Estimates from a network trained on simulations for known or invented materials (not calculations).

- Ca2Mg2GeSi in P4mm, Dy on Ca's site: ML-r²SCAN with HSE06 band edges (remark: further charges may be stable; 4f levels left out) transition level above valence band (+1/0) 0.45 eV